Surrogate-model predictions

β-Si3N4 (P63/m), substitutional sodium on the silicon sublattice paired with titanium on the silicon site; ML-predicted HSE06 (remark: shallow levels aren't counted); -1/-2 level below the conduction band minimum: 3.56 eV